# Learned estimates of DFT results for possibly hypothetical materials (not calculations)

Task: estimate the ML-r2SCANh result for orthorhombic Cs2PdClF3 (Amm2, No. 38) (remark: without LO-TO splitting).
Answer: ω_max(Γ) 508 1/cm

Q: What does ML-r2SCAN0 give for trigonal Bi2Si2O7 (P-3, No. 147) (remark: without LO-TO splitting)?
A: The ω_max(Γ) is 1063 1/cm.

Q: What does ML-r2SCAN give for triclinic BaSr2Zn3As6O15 (P1, No. 1) (remark: without LO-TO splitting)?
A: The ω_max(Γ) is 839 1/cm.

Task: estimate the ML-HSE06 result for trigonal HgAl2Ni2O6 (P-31m, No. 162) (remark: without LO-TO splitting).
Answer: ω_max(Γ) 747 1/cm

Q: What does ML-r2SCAN+U give for triclinic Tm4CuNiS8 (P-1, No. 2) (remark: without LO-TO splitting)?
A: The ω_max(Γ) is 356 1/cm.

Q: What does ML-PBEsol+U give for triclinic TiV3O8 (P1, No. 1) (remark: without LO-TO splitting)?
A: The ω_max(Γ) is 873 1/cm.

Task: estimate the ML-r2SCAN+rVV10 result for triclinic C13H16N4PtS4 (P-1, No. 2) (remark: without LO-TO splitting).
Answer: ω_max(Γ) 3331 1/cm

Task: estimate the ML-r2SCAN+rVV10 result for monoclinic NaH29C25N4 (C2/c, No. 15) (remark: without LO-TO splitting).
Answer: ω_max(Γ) 3262 1/cm